Machine-learning estimates, not calculations

According to surrogate HSE06, the nearest-neighbour configuration of a single O atom replacing C and Zr occupying one C site in 3C-SiC has a pair binding energy for a Fermi level at mid-gap of 0.74 eV.
At the surrogate HSE06 level, a defect pair of vanadium replacing germanium and nitrogen replacing germanium in zinc-blende SiGe (No. 216) (ordered mixed crystal) shows a binding energy E_b for N_Ge^{1+} + vanadium_Ge^{1+} ⇌ (N_Ge–vanadium_Ge)^{2+} (positive means attraction) of -0.04 eV.